These calculated values have been blurred a little, so none is exact

Calculations on the complex formed by O replacing C and Mg replacing Si in 4H-SiC with approximate HSE06 yield a binding energy of the complex for Mg_Si[2-] + O_C[+] → (Mg_Si-O_C)[-] (> 0 is attractive) of 3.1 eV. Calculations on the complex formed by Be replacing Ga and Be replacing Ga in Ga1 N1 with approximate HSE06 yield a binding energy of the complex for Be_Ga[-] + Be_Ga[-] → (Be_Ga-Be_Ga)[2-] (> 0 is attractive) of -0.4 eV. Calculations on Al on Si's site next to a vacancy of N in β-Si3N4 [P63/m] with approximate HSE06 yield a binding energy of the complex for EF at the VBM (> 0 is attractive) of 1.53 eV. Calculations on the complex formed by a B-on-N antisite and Al replacing B in hexagonal BN with approximate HSE06 yield a binding energy of the complex for Al_B[0] + B_N[-] → (Al_B-B_N)[-] (> 0 is attractive) of 0.64 eV. With approximate HSE06, we obtain for the complex formed by N replacing O and N replacing O in m-ZrO2 a binding energy of the complex for N_O[-] + N_O[2+] → (N_O-N_O)[+] (> 0 is attractive) of 2.42 eV. With approximate HSE06, we obtain for Al on Si's site next to Sn on Si's site in diamond cubic Si [Fd-3m] a binding energy of the complex for EF at the CBM (> 0 is attractive) of 0.08 eV. With approximate HSE06, we obtain for the complex formed by F replacing O and F replacing O in Hf1 O4 Zr1 [Pc] (an ordered alloy) a binding energy of the complex for F_O[-] + F_O[-] → (F_O-F_O)[2-] (> 0 is attractive) of 0.81 eV. Calculations on the complex formed by a Ga monovacancy and Al replacing Ga in β-Ga2O3 with approximate HSE06 (remark: the host may rearrange around Al_Ga–v_Ga(-2); Al_Ga–v_Ga can rearrange into a lower defect; the host may rearrange around v_Ga(-2); v_Ga can rearrange into a lower defect) yield a binding energy of the complex for Al_Ga[0] + V_Ga[2-] → (Al_Ga-V_Ga)[2-] (> 0 is attractive) of 0.29 eV. With approximate HSE06, we obtain for the complex formed by P replacing Te and Al replacing Zn in Te1 Zn1 a binding energy of the complex for EF at the CBM (> 0 is attractive) of 0.46 eV. Calculations on Nb on W's site next to a vacancy of S in 2H-WS2 [P63/mmc] with approximate HSE06 yield a binding energy of the complex for Nb_W[-] + V_S[0] → (Nb_W-V_S)[-] (> 0 is attractive) of -0.17 eV. Calculations on C on Si's site next to interstitial O in α-quartz SiO2 [P3221] with approximate HSE06 yield a binding energy of the complex for C_Si[0] + O_i[+] → (C_Si-O_i)[+] (> 0 is attractive) of 1.68 eV. Calculations on the complex formed by C replacing As and C replacing As in cubic BAs with approximate HSE06 yield a binding energy of the complex for C_As[-] + C_As[-] → (C_As-C_As)[2-] (> 0 is attractive) of -0.89 eV. Calculations on C on O's site next to C on O's site in α-Al2O3 [R-3c] with approximate HSE06 (remark: a level of C_O–C_O may be missing) yield a binding energy of the complex for C_O[0] + C_O[+] → (C_O-C_O)[+] (> 0 is attractive) of 5.06 eV. Calculations on the complex formed by an interstitial H atom and N replacing S in molybdenite (MoS2) [P63/mmc] with approximate HSE06 yield a binding energy of the complex for EF at the CBM (> 0 is attractive) of 1.94 eV. Calculations on the complex formed by Hf replacing La and Hf replacing La in hexagonal La2O3 [P-3m1] with approximate HSE06 (remark: a level of Hf_La(0) may be missing) yield a binding energy of the complex for neutral defects (> 0 is attractive) of 1.27 eV. With approximate HSE06, we obtain for the complex formed by Na replacing Cd and In replacing Cd in Cd1 Te1 a binding energy of the complex for EF at the VBM (> 0 is attractive) of 0.29 eV.